{"formula": "Ga2S3", "sg": "C2/c, monoclinic", "xc": "ML-r2SCAN shifted to the HSE06 gap", "onset of direct absorption at 1 per μm [eV]": 3.1}
{"formula": "CaAl2Se4", "sg": "Fd-3m, cubic", "xc": "ML-r2SCAN shifted to the HSE06 gap", "onset of direct absorption at 1 per μm [eV]": 3.2}
{"formula": "LaErSiO5", "sg": "I4_1/amd, tetragonal", "xc": "ML-r2SCAN shifted to the HSE06 gap", "onset of direct absorption at 1 per μm [eV]": 6.6}
{"formula": "BaMgOSe", "sg": "Cmcm, orthorhombic", "xc": "ML-r2SCAN shifted to the HSE06 gap", "onset of direct absorption at 1 per μm [eV]": 4.0}
{"formula": "CaAl4Se7", "sg": "Pmn21", "xc": "ML-r2SCAN+rVV10 shifted to the HSE06 gap", "onset of direct absorption at 1 per μm [eV]": 3.9}
{"formula": "BaAg2GeS4", "sg": "I222, orthorhombic", "xc": "ML-r2SCAN shifted to the HSE06 gap", "onset of direct absorption at 1 per μm [eV]": 2.9}
{"formula": "CuPuBr6", "sg": "P4_2/m, tetragonal", "xc": "ML-r2SCAN+rVV10 shifted to the HSE06 gap", "onset of direct absorption at 1 per μm [eV]": 1.7}
{"formula": "Ba2Mg(BO3)2", "sg": "R-3m, rhombohedral", "xc": "ML-r2SCAN shifted to the HSE06 gap", "onset of direct absorption at 1 per μm [eV]": 7.1}
{"formula": "Ba2HfGeO6", "sg": "P4mm, tetragonal", "xc": "ML-r2SCAN shifted to the HSE06 gap", "onset of direct absorption at 1 per μm [eV]": 5.0}
{"formula": "Cs2Li12Te7", "sg": "P-3", "xc": "ML-r2SCAN shifted to the HSE06 gap", "onset of direct absorption at 1 per μm [eV]": 3.5}
{"formula": "NaGaSb2", "sg": "C2/c, monoclinic", "xc": "ML-r2SCAN+rVV10 shifted to the HSE06 gap", "onset of direct absorption at 1 per μm [eV]": 0.9}
{"formula": "Na2BaCaI6", "sg": "R3", "xc": "ML-r2SCAN+rVV10 shifted to the HSE06 gap", "onset of direct absorption at 1 per μm [eV]": 5.0}